amorphous Si₁₄Sb₉Se₇₇ | ML-r2SCAN+D3 (remark: a learned potential made the glass) | formation energy -0.17 eV/atom
a-HfO₁.₂₂N₀.₅₂/Si stack | ML-r2SCAN with hybrid band edges (remark: a learned potential made the glass; this method failed a lab check) | electron barrier 1.00 eV
tetragonal VGa₄ (No. 87), paired Ga-on-V and V-on-Ga antisites, charge: 0 | ML-r²SCAN | energy to exchange two nearby atoms 2.04 eV
orthorhombic NdRh₃Si₂ (No. 74) | ML-r²SCAN | bulk modulus 183 GPa